Values estimated by a neural network for known or invented materials (not first-principles results).

Compound	Symmetry	Theory	Remark	Result
amorphous Ta65Al25Ti10 oxide	-	ML-r²SCAN with HSE06's shift	a learned potential made the glass; this method failed a lab check	predicted Tauc bandgap E<sub>g</sub> 4.55 eV
Ni<sub>2</sub>Ge<sub>3</sub>O<sub>8</sub>	P6<sub>3</sub>mc	ML-HSE06 with spin-orbit coupling where it matters, over all directions	-	m<sub>e</sub>* 0.34 m_e
MnNi<sub>2</sub>AuSe<sub>4</sub>	P-6m2	ML-DFT (r2SCAN)	-	enthalpy of formation -0.38 eV atom⁻¹
a-Se-Ge-Si (34 at.% Ge and 31 at.% Si, balance Se)	-	ML-r²SCAN with HSE06's shift	a learned potential made the glass; this method failed a lab check	predicted Tauc bandgap E<sub>g</sub> 1.04 eV